HgBe4Te5 [I-4], (102) surface by ML-r2SCAN+rVV10 -> surface formation energy 0.48 J m-2
monoclinic Sc3Te2Se2 [C2/m, No. 12] by ML-r2SCAN+rVV10 -> predicted band gap 0.00 eV